# Output of a DFT surrogate for real and hypothetical materials (not first-principles results)

crystal, space group, functional, estimated band gap [eV]
CuPt2, Immm, ML-HSE06, 0.0
RbEuBTe3, R-3m, ML-HSE06, 1.8
Cd3Ag2Br2Cl6, C2/m, ML-HSE06, 3.3
CaLaCrTiO6, Pc, ML-PBE0, 4.5